Surrogate-model predictions for materials that may not exist (not calculations)

ML-HSE06 + SOC predicts that In0.125Ga0.875As0.6875Sb0.3125/Ge0.90625Sn0.09375 on Ge(110) (remark: this method failed a lab check) has an electron barrier from the first layer into the second of -0.14 eV. ML-HSE06 + SOC predicts that the interface of ZnTe with MgSe on a (001) InP substrate (remark: this method failed a lab check) has an electron barrier from the first layer into the second of -0.44 eV. ML-HSE06 + SOC predicts that the interface of AlAs₁₋ₓPₓ (x = 0.375) with In₀.₄₃₇₅Ga₀.₅₆₂₅As₀.₈₁₂₅P₀.₁₈₇₅ on a (001) AlAs₀.₆₂₅P₀.₃₇₅ substrate (remark: this method failed a lab check) has an electron barrier from the first layer into the second of -0.12 eV. ML-HSE06 + SOC predicts that the interface of GaAs₁₋ₓSbₓ (x = 0.5) with AlP on a (110) InP substrate (remark: this method failed a lab check) has an electron barrier from the first layer into the second of -0.18 eV. ML-HSE06 + SOC gives InP/Al0.5Ga0.5As0.375Sb0.625 on InP(110) (remark: this method failed a lab check) an electron barrier from the first layer into the second of 0.63 eV. ML-HSE06 + SOC gives Al0.125Ga0.875As/MgS on InP(001) (remark: this method failed a lab check) an electron barrier from the first layer into the second of 0.76 eV. ML-HSE06 + SOC predicts that In0.125Ga0.875Sb/Al0.625Ga0.375Sb on GaSb(110) (remark: this method failed a lab check) has an electron barrier from the first layer into the second of 0.48 eV. ML-HSE06 + SOC gives the interface of AlAs₁₋ₓPₓ (x = 0.1875) with AlₓGa₁₋ₓSb (x = 0.4375) on a (001) InP substrate (remark: this method failed a lab check) an electron barrier from the first layer into the second of 0.44 eV.